Estimated by a model fitted to DFT

formula & functional & remark & work of separation [J/m²] \\
\hline
MgAu(100) [Pm-3m]/CaO(100) [Fm-3m] stack & estimated r²SCAN+rVV10 & this method failed a lab check: work of separation & 1.61 \\
Ni$_3$Se$_2$(10-11) [R32]/Ac$_2$O$_3$(0001) [P-3m1] stack & estimated r²SCAN+rVV10 & this method failed a lab check: work of separation & 1.03 \\
Au(111) [Fm-3m]/Si(100) [Fd-3m] stack & estimated r²SCAN+rVV10 & this method failed a lab check: work of separation & 2.44 \\
CdS(100) [F-43m]/Cu$_2$HgSiTe$_4$(001) [I-42m] stack & estimated r²SCAN+rVV10 & - & 1.06 \\
W(110) [Im-3m]/NaMgF$_3$(001) [Pnma] stack & estimated r²SCAN+rVV10 & this method failed a lab check: work of separation & 0.82 \\
Mo(100) [Im-3m]/Nb$_2$B$_3$(010) [Cmcm] stack & estimated r²SCAN+rVV10 & - & 6.86 \\
V$_3$Sb(110) [Pm-3n]/InTe(110) [Fm-3m] stack & estimated r²SCAN+rVV10 & - & 3.08 \\
PdCoO$_2$(01-15) [R-3m]/MoO$_2$(010) [P2$_1$/c] stack & estimated r²SCAN+rVV10 & - & 1.65 \\
HfH$_2$(101) [I4/mmm]/Dy(10-10) [P6$_3$/mmc] stack & estimated r²SCAN+rVV10 & - & 2.28 \\
P6/mmm NbAu2(10-10) on Fm-3m Au(100) & estimated r²SCAN+rVV10 & - & 3.91 \\
HoTe(100) [Fm-3m]/MgTa$_2$O$_6$(100) [P4$_2$/mnm] stack & estimated r²SCAN+rVV10 & this method failed a lab check: work of separation & 0.92 \\
Nb(110) on HfGeO4(112) (scheelite structure) & estimated r²SCAN+rVV10 & this method failed a lab check: a work of adhesion's change between two substrates & 3.09 \\
SrGa$_4$(103) [I4/mmm]/Nb$_2$AlC(0001) [P6$_3$/mmc] stack & estimated r²SCAN+rVV10 & - & 3.28 \\
CaF$_2$(111) [Fm-3m]/GaSe(0001) [P6$_3$/mmc] stack & estimated r²SCAN+rVV10 & - & 0.32 \\
Na(110) coating on CoSi(110) (FeSi structure) & estimated r²SCAN+rVV10 & this method has passed no lab check, and failed one on pairs that react & 1.5 \\
Fm-3m LaTe(100) on Pnma Sr3SiO(010) & estimated r²SCAN+rVV10 & this method failed a lab check: work of separation & 0.84 \\
MgS(100) [Fm-3m]/K$_3$AuO(100) [Pm-3m] stack & estimated r²SCAN+rVV10 & - & 0.38 \\
P63/mmc Hf(0001) on P4/nmm TaMoN(001) & estimated r²SCAN+rVV10 & - & 3.1 \\
SrSe(100) [Fm-3m]/GeS(100) [Pnma] stack & estimated r²SCAN+rVV10 & - & 0.46 \\
C(0001) [P6$_3$/mmc]/CuAlS$_2$(101) [I-42d] stack & estimated r²SCAN+rVV10 & this method failed a lab check: work of separation & 0.28 \\
P6322 Ni3N(10-11) on Pm-3m HfRu(110) & estimated r²SCAN+rVV10 & - & 4.44 \\
NbGe$_2$(0001) [P6$_2$22]/Pd$_5$B$_2$(100) [C2/c] stack & estimated r²SCAN+rVV10 & - & 3.19 \\
AuI(001) [P4$_2$/ncm]/ScVO$_4$(110) [I4$_1$/amd] stack & estimated r²SCAN+rVV10 & - & 0.25 \\
NiGe(011) [Pnma]/AlInN$_2$(110) [Pmc2$_1$] [wurtzite (10-10)] stack & estimated r²SCAN+rVV10 & this method failed a lab check: work of separation & 2.31 \\
Ag(001) on TiSi(110) (FeB structure) & estimated r²SCAN+rVV10 & this method has passed no lab check, and failed one on pairs that react & 2 \\
Nb$_3$Ge(100) [Pm-3n]/Ca$_4$As$_2$O(001) [I4/mmm] stack & estimated r²SCAN+rVV10 & this method failed a lab check: work of separation & 1.59 \\
Pm-3m LuMg(111) on I41/amd TbVO4(110) & estimated r²SCAN+rVV10 & this method failed a lab check: work of separation & 2.31 \\
LaN(100) [Fm-3m]/WS$_2$(0001) [P6$_3$/mmc] stack & estimated r²SCAN+rVV10 & - & 0.67 \\
C2/m Sr2Ru3O10(100) on Fm-3m YH2(111) & estimated r²SCAN+rVV10 & - & 3.3 \\
Ti$_2$C(100) [Fd-3m]/Pd(110) [Fm-3m] stack & estimated r²SCAN+rVV10 & - & 3.99 \\
Cd(0001) coating on SiO$_2$(001) (α-cristobalite structure) & estimated r²SCAN+rVV10 & this method failed a lab check: a work of adhesion's change between two substrates & 0.91 \\
Ba(110) on Mo2N(001) (anti-anatase structure) & estimated r²SCAN+rVV10 & this method has passed no lab check, and failed one on pairs that react & 1.63 \\